Estimated by a model fitted to DFT

- MAX-phase Zr2InN(0001)/fcc Rh(111): ML-predicted r2SCAN+rVV10 interfacial work of separation 5.93 J/m2
- α-Al(100)/rhombohedral KDyS2(10-14): ML-predicted r2SCAN+rVV10 (remark: this method failed a lab check: work of separation) interfacial work of separation 0.64 J/m2